Surrogate-model predictions

1. polar orthorhombic HfO2, nearest-neighbor pair of tin substituting for hafnium and phosphorus replacing a hafnium atom: ML-predicted HSE06 stabilization energy of the pair in P_Hf(+1) + Sn_Hf(0) → P_Hf–Sn_Hf(+1) 0.36 eV
2. monoclinic ZrO2 (P21/c), Ca_Zr substitutional defect adjacent to the N_i defect: surrogate HSE06 defect-pair binding energy for Ca_Zr(-2) + N_i(+2) → Ca_Zr–N_i(0) 1.47 eV
3. silicon, 1NN complex of Na at an interstitial site with the N_i defect: estimated HSE06 equilibrium binding energy at the valence band's top 0.16 eV
4. 4H-SiC, substitutional boron on the silicon sublattice paired with antimony in place of one silicon atom: ML-estimated HSE06 pair binding energy for a Fermi level at the valence band's top 0.32 eV
5. alpha-Al2O3 (R-3c), nearest-neighbor pair of Y at an Al site and Mn substituting for Al: surrogate HSE06 energy released by the reaction Mn_Al(+2) + Y_Al(0) → Mn_Al–Y_Al(+2) 0.27 eV
6. germanium (Ge), complex of a vanadium interstitial and Si on a lattice site: surrogate DFT-HSE06 pairing energy (isolated defects minus complex) for Si_Ge^{×} + vanadium_i^{×} ⇌ (Si_Ge-vanadium_i)^{×} 0.13 eV
7. hexagonal GaN, Si occupying one Ga site paired with a single W atom replacing Ga at nearest-neighbour distance: estimated HSE06 Fermi-level-dependent binding energy at the conduction band's bottom 0.13 eV
8. HfZrO4 (Pc), Ti on Hf's site next to interstitial N, an ordered alloy: ML-HSE06 neutral complex dissociation energy 0.36 eV
9. β-Ga2O3 (C2/m), nearest-neighbour pair of substitutional Cu on the Ga site and the Ga_i defect: ML-HSE06 binding energy (Fermi level at mid-gap) 3.25 eV